Task: estimate the ML-r²SCAN with HSE06 band edges result for the Ta₅B₆/CdTe(001) metal-semiconductor junction (remark: this method failed a lab check).
Answer: Schottky barrier height for electrons 0.49 eV

Q: What does ML-r²SCAN+rVV10 give for a (100)-oriented surface of Zn₈B₁₂O₂₅ (space group #215)?
A: The surface formation energy is 1.55 J/m².

Task: estimate the ML-DFT (r2SCAN) result for the (10-1) surface of GaB15As8P8 (space group C2).
Answer: surface formation energy 1.64 J/m²

Q: What does ML-DFT (r2SCAN) give for crystalline RuTa on a ZrO₂ substrate, with 4.5 O/nm² at the interface (remark: a learned potential made the glass)?
A: The W_sep (unrelaxed) is 3.47 J/m².

Q: What does ML-DFT (r2SCAN) give for Al₃Ca on an Al₂O₃ substrate, with 7 O/nm² at the interface (remark: a learned potential made the glass; this method failed a lab check)?
A: The metal gate effective work function is 3.33 eV.

Q: What does ML-r²SCAN+rVV10 with HSE06 band edges give for an orthorhombic HfSi(001)/orthorhombic Rb₂PtS₂(011) stack (remark: this method failed a lab check)?
A: The Schottky barrier height for electrons is 0.65 eV.

Task: estimate the ML-DFT (r2SCAN) result for Ca₃W on an Al₂O₃ substrate, with 7 O/nm² at the interface (remark: a learned potential made the glass; this method failed a lab check).
Answer: metal gate effective work function 3.17 eV

Q: What does ML-DFT (r2SCAN) give for Al₃AgMg₂ (space group #194)?
A: The plasma frequency is 5.58 eV.

Q: What does ML-r²SCAN with HSE06 band edges give for zirconium on the germanium site in Be₂GeZrAs₄ (space group #82) (growth conditions most conducive to defect formation) (remark: further charges may be stable)?
A: The midgap formation energy is 1.55 eV.

Q: What does ML-hybrid DFT (HSE06) give for Ti₃Mn₅O₁₆ (space group #8)?
A: The optical permittivity ε_opt is 6.08.

Task: estimate the ML-r²SCAN+rVV10 result for C₄H₈Cl₃MnN (space group #36).
Answer: valence-band hole effective mass 13.6 m_e

Task: estimate the ML-hybrid DFT (HSE06) result for Co₂Ba₄B₃P₃O₁₈ (space group #67).
Answer: optical permittivity ε_opt 2.99

Task: estimate the ML-r²SCAN with HSE06 band edges result for the LaZn₄/AlN(0001̄) metal-semiconductor junction (remark: this method failed a lab check).
Answer: Schottky barrier height for electrons 2.97 eV

Q: What does ML-r²SCAN+rVV10 give for amorphous Ti48Zr34La18 oxide (remark: a learned potential made the glass)?
A: The tensile modulus is 117 GPa.

Q: What does ML-DFT (r2SCAN) give for amorphous Ge69B31 oxynitride with 13% N (remark: a learned potential made the glass)?
A: The low-frequency dielectric constant is 5.95.

Q: What does ML-DFT (r2SCAN) give for a (211)-oriented surface of W₂VNb (space group #216)?
A: The surface formation energy is 3.23 J/m².